# Estimates from a network trained on simulations for materials that may not exist (not first-principles results)

With ML-r²SCAN+rVV10 with HSE06 band edges, we obtain for the cubic ScRh3(100)/tetragonal AgAlSe2(110) contact (remark: this method failed a lab check) an electron barrier of 0.62 eV.
With ML-r²SCAN+rVV10 with HSE06 band edges, we obtain for the cubic Cu(100)/rhombohedral BaSnF6(11-20) contact (remark: this method failed a lab check) an electron barrier of 0.92 eV.